Machine-learning estimates, not calculations

TiN(001) bonded to NbSi2(11−21)
functional: ML-r²SCAN+rVV10
remark: this method has passed no lab check, and failed one on pairs that react
work of separation: 2.28 J/m²